Estimates from a network trained on simulations for real and hypothetical materials (not first-principles results).

[ML-HSE06] monoclinic CdMg₂Se₃ (space group Cc), (0 1 0)-oriented surface, from the bulk band edges: ionization potential = 6.77 eV
[ML-HSE06] orthorhombic ordered Mg₀.₅Zn₀.₅O (space group Pna2₁), (0 1 0)-oriented surface, from the bulk band edges: ionization potential = 7.09 eV